Estimates, from a fitted model

Columns: ML-estimated lattice constant a [ångströms]; ML-estimated Debye temperature θ_D [K]; ML-estimated bulk modulus [GPa]; ML-estimated fusion temperature [K]
La₂Ni₁.₆₇Si₀.₀₂Cd₀.₉₈ (P4/mbm, tetragonal): 8.7 200 56 1039
La1 O1 Pd1 Se1 (P4/nmm, tetragonal): 4.05 250 89 1631
Al1 N1 Ni3 (Pm3̄m, cubic): 3.70 380 186 1427
MgAgPt (P63/mmc): 4.45 240 119 1417
Ag1 La3 (Pm3̄m, cubic): 6.09 150 32.9 1008
Hf1 Mg1 (Pm3̄m, cubic): 3.23 260 67 1439
Pr1 Sn1 (I4₁/amd, tetragonal): 4.70 230 62 1784
B18 Co34 Gd33 Rh13 (Im3̄m, cubic): 6.4 280 116 1474
Al5Fe2 (P63/mmc): 6.19 570 124 1378
C1 Cd1 F2 Gd2 (R3, rhombohedral): 4.61 290 88 1573
NaCaCu2F7 (Fd-3m): 8.5 400 61 1150
Mn₁.₉₄Os₀.₀₆P (P6̄2m, hexagonal): 6.7 460 109 1478
Ca₀.₈₇Mn₁.₁₃C₂O₆ (R3̄, rhombohedral): 4.94 520 99 1294
Bi1 Br6 H8 N2 (I4₁/amd, tetragonal): 8.5 160 15.2 507
Au2 Ge1 (Fd3̄m, cubic): 7.6 160 121 839
Ho3 In1 O1 (Pm3̄m, cubic): 4.70 280 91 2014
Bi2 Ca1 Yb2 (P3̄m1, trigonal): 5.53 160 40.7 1530
Pt6 Si4 Sm1 (P6̄m2, hexagonal): 7.9 270 196 1789
Ca1 Cs1 I3 (P6₃/mmc, hexagonal): 7.7 110 12.6 910
Cr₀.₈₆Fe₀.₁₄ (Im3̄m, cubic): 4.61 580 180 1832
Ir2 O15 Rh15 (Pm3̄m, cubic): 5.62 360 240 1463
W₀.₇₉Pt₀.₂₁ (Im3̄m, cubic): 5.38 320 339 2744
Au9 Ba1 Si4 (I4/mcm, tetragonal): 8.1 190 112 1209
I2 O8 Pb1 (P31m, trigonal): 7.7 220 33.2 646
SrEu2PdO5 (P4/mbm): 6.9 350 132 2032
Dy6 O12 Te1 (R3̄, rhombohedral): 10.0 430 168 2471
Zn0.5Mn0.5Ga2Se4 (I-42m): 6.16 240 48.0 1286
Ce2Na3Si9 (P63/mmc): 7.2 360 58 1223
As2 Cu1 In1 Se6 (P3̄1c, trigonal): 6.30 180 33.0 782
YRu2 (F-43m): 6.4 260 174 1999
SeO4 (F-43m): 6.8 180 9.3 225
ErB2Pd3 (P6/mmm): 5.34 330 182 1753